# Surrogate-model predictions for materials that may not exist (not first-principles results)

According to ML-r²SCAN+U, triclinic Na3CaFe2(PO4)3 (#2) has an effective mass (holes) of 28 m0.

According to ML-r2SCAN, CsKLi6Si2S8 (P-1) has an effective mass (holes) of 3 m0.

At the ML-r²SCAN+rVV10 level, tetragonal Ba3TiS5 (#140) shows an effective mass (holes) of 0.8 m0.

At the ML-r²SCAN+rVV10 level, C3H4IN3O3Pb (Pna21) shows an effective mass (holes) of 2.2 m0.

According to ML-r²SCAN+rVV10, monoclinic Sb3SBr7 (#8) has an effective mass (holes) of 2.0 m0.

At the ML-HSE06 with spin-orbit coupling where it matters, averaged at 300 K, over all directions level, trigonal CaCdPH (#156) shows an average hole effective mass (HSE06) of 0.5 m0.

At the ML-r²SCAN+rVV10 level, orthorhombic Cs2Gd2Mg2Cr2S9 (#63) shows an effective mass (holes) of 3.0 m0.

At the ML-r²SCAN+rVV10 level, monoclinic Ba3Sn7Se3S8 (#12) shows an effective mass (holes) of 0.6 m0.

At the ML-r²SCAN+rVV10 level, monoclinic Ba3Ga2As4 (#15) shows an effective mass (holes) of 0.4 m0.

At the ML-r2SCAN level, monoclinic MnCu4O4 (#12) shows an effective mass (holes) of 2.4 m0.

According to ML-r²SCAN+rVV10, orthorhombic CaAuAlO4 (#19) has an effective mass (holes) of 3.1 m0.

According to ML-r2SCAN, monoclinic K2Nd3V15O43 (#10) has an effective mass (holes) of 11 m0.